A fitted model's guesses for possibly hypothetical materials.

At the ML-r2SCAN level, Hf3Zr3Fe2N10 [I4/mcm] shows a Young's modulus of 292 GPa.
At the ML-r2SCAN level, RbDySiS4 [P212121, orthorhombic] shows a Young's modulus of 37.5 GPa.